Estimates for ideal, clean interfaces

BaAg₅(112̄1) (P6/mmm) on top of VNi₃(001) (I4/mmm) by ML-predicted r2SCAN+rVV10 → work of separation 2.52 J/m²
Cu₃TaTe₄(110) (P4̄3m) on top of Na₂S₅(110) (Pnma) by ML-predicted r2SCAN+rVV10 → work of separation 0.74 J/m²
RuAl(110) on top of tungsten carbide-structured TaN(101̄0) by ML-predicted r2SCAN+rVV10 (remark: this method has passed no lab check, and failed one on pairs that react) → work of separation 2.86 J/m²
Na(110) on Li3PO4(010) (lithiophosphate structure) by ML-predicted r2SCAN+rVV10 (remark: this method failed a lab check: a work of adhesion's change between two substrates) → work of separation 0.37 J/m²
Ti₅Al₂C₃(0001) (R3̄m) on top of PrPt₂(111) (Fd3̄m) by ML-predicted r2SCAN+rVV10 → work of separation 3.79 J/m²
LaSn₃(111) (Pm3̄m) on top of CuScO₂(101̄0) (P6₃/mmc) by ML-predicted r2SCAN+rVV10 (remark: this method failed a lab check: work of separation) → work of separation 0.95 J/m²
Pmn21 TaIrTe4(001) on Fm-3m Co(100) by ML-predicted r2SCAN+rVV10 → work of separation 1.42 J/m²
P4/mmm NbIr(110) on Pmmn RuB2(110) by ML-predicted r2SCAN+rVV10 → work of separation 4.86 J/m²
ScPt(110) (Pm3̄m) on top of GaP(110) (F4̄3m) by ML-predicted r2SCAN+rVV10 (remark: this method failed a lab check: work of separation) → work of separation 1.75 J/m²
VNi₃(001) (I4/mmm) on top of ScGe₂(010) (Cmcm) by ML-predicted r2SCAN+rVV10 → work of separation 4.08 J/m²
I4/mcm Ni2B(110) on P4/mmm K2PdCl4(201) by ML-predicted r2SCAN+rVV10 (remark: this method failed a lab check: work of separation) → work of separation 1.17 J/m²
NiSi₂(110) (Fm3̄m) on top of CoB(210) (Pnma) by ML-predicted r2SCAN+rVV10 → work of separation 3.45 J/m²
I4/m Nb5Se4(100) on Pm-3m Ca3PN(100) by ML-predicted r2SCAN+rVV10 (remark: this method failed a lab check: work of separation) → work of separation 0.91 J/m²
AgMg(110) on top of YB-terminated YB₂(112̄1) by ML-predicted r2SCAN+rVV10 (remark: this method has passed no lab check, and failed one on pairs that react) → work of separation 1.94 J/m²
MoSi₂(001) (I4/mmm) on top of Sn(110) (I4₁/amd) by ML-predicted r2SCAN+rVV10 → work of separation 1.64 J/m²
TaB(001) (Cmcm) on top of ScB₁₂(111) (Fm3̄m) by ML-predicted r2SCAN+rVV10 → work of separation 5.4 J/m²